Estimates, from a fitted model

# ML-estimated energy gap [eV]; ML-estimated formation enthalpy [eV/atom]; ML-estimated θ_D [K]; ML-estimated room-temperature thermal conductivity [W/(m K)]; ML-estimated volume per atom [Å³/atom]
CsGa5Cd4Se12 is 2.3, -0.80, 193, 1.03, 27.0
Bi1 P4 Pb1 Sb1 is 0.50, -0.05, 198, 1.41, 24.5
Ba0.03Sr2.97Ta5NO14 is 3.0, -3.12, 439, 1.71, 13.17
Cs2AgBiBr0.9I5.1 is 2.0, -1.02, 119, 0.280, 42.3
Cu2ZnSn0.36Si0.64S4 is 2.2, -0.66, 336, 1.94, 18.82
Cd0.8Ca0.2O is 2.7, -1.74, 372, 4.28, 13.12
Gd2Si2Bi2Br2O9 is 3.5, -2.64, 328, 1.68, 15.31
Ba2 Fe1 S5 Y1 (space group Pnma) is 1.1, -1.92, 265, 1.13, 25.3
Dy1 Hf1 O6 Ta1 is 4.4, -3.61, 431, 2.56, 12.38
KGa3As2S10 is 2.6, -0.66, 240, 1.23, 24.3
TlP0.01B0.99S2 (space group R-3m) is 2.4, -0.48, 180, 1.03, 20.8
O7 Pb2 Zn2 is 2.1, -1.19, 328, 3.58, 12.47
Mn3 Rb2 S4 is 2.6, -1.25, 228, 1.69, 24.9
GaAs0.75P0.25O4 is 5.4, -1.98, 350, 3.94, 13.35
Fe0.25Mg0.75Ni2S4 is 0.66, -0.65, 372, 3.01, 16.48
Fe1 Gd2 Nb1 S7 is 0.8, -1.56, 302, 1.08, 20.2